Estimates, from a fitted model

For each compound: ML-estimated volume per atom [Å³]; ML-estimated hardness [GPa]; ML-estimated heat conductivity [W/(m K)]; ML-estimated polycrystalline Young's modulus [GPa]; ML-estimated compression modulus [GPa]
Pd2IF3, 17.9 2.3 3.5 37 37.9
F$_{6}$Mn$_{3}$O$_{6}$Sb$_{4}$, 15.2 2.6 1.7 65 64
Y3Pd2, 24 2.7 2.5 38 71
Br$_{3}$CLa$_{3}$, 29 2.2 2.6 47 39.2
IrN$_{2}$Na$_{2}$, 14.3 4.9 6.7 90 62
Ba4AlH18N10O3F5 (Pc), 10.7 1.4 1.2 39 31.1
AgCo$_{3}$O$_{12}$Ru$_{4}$ (Im-3, No. 204), 10.3 12 4.3 190 215
BiSr$_{2}$Te$_{2}$, 36 1.5 0.78 48 32.2